Machine-learning estimates, not calculations

ML-estimated HSE06 gives I<sub>O</sub>–N<sub>i</sub> in monoclinic hafnia (space group No. 14) a binding energy for (I<sub>O</sub>–N<sub>i</sub>)<sup>2-</sup> from I<sub>O</sub><sup>+</sup> + N<sub>i</sub><sup>3-</sup> (positive if bound) of 1.35 eV.